Estimates, from a fitted model

ML-estimated refractive index:
Sr2Y2CrTeO9: 1.98
Rb2CdSn2As4: 3.29
Tl0.95Cs0.05I (Cmcm): 2.54
Sc0.3In0.7N: 2.65
NaFeAg3Cl6: 1.87
Cs4CrMoO8: 1.73
Sn0.69Ge0.31Se: 4.21
TaAg3S4: 2.26